Task: estimate the ML-RPBE result for a (10-11) slab of hexagonal HoAgSn (space group P63mc).
Answer: ΔE_OH* (RPBE) -1.99 eV

Q: What does ML-r²SCAN give for a (011) slab of orthorhombic Sr3Cu6As2P4 (space group Immm)?
A: The CO adsorption energy using the regularized-restored SCAN (r²SCAN) functional is -0.81 eV.

Task: estimate the ML-RPBE result for a (111) slab of cubic Y6ZnGa8Bi2 (space group Fm-3m).
Answer: ΔE_COOH* (RPBE) -1.34 eV

Q: What does an ML model of the study of adsorption in HSE06 (starting from r2SCAN's structures) give for the (100) surface of Tb3PSe2 (space group Immm)?
A: The energy of hydrogen adsorption with the Heyd–Scuseria–Ernzerhof (HSE06) functional is 0.19 eV.

Q: What does ML-RPBE give for a (01-11) slab of trigonal Cd2SnAs2 (space group P-3m1)?
A: The ΔE_CO* (RPBE) is -0.02 eV.

Task: estimate the ML-r²SCAN result for the (010) surface of ZrSc2Cr3Rh3S11 (space group P-1).
Answer: OOH adsorption energy using the regularized-restored SCAN (r²SCAN) functional 2.93 eV

Q: What does an ML model of the study of adsorption in HSE06+D4 (starting from r2SCAN+rVV10's structures) give for a (10-12) slab of trigonal W3SiN6 (space group P-31m)?
A: The hydrogen adsorption energy E_ads at the HSE06-D4 level is -1.36 eV.

Task: estimate the ML-r²SCAN result for the (31-1) surface of NiNb2N4 (space group C2/m).
Answer: CO adsorption energy using the regularized-restored SCAN (r²SCAN) functional -1.01 eV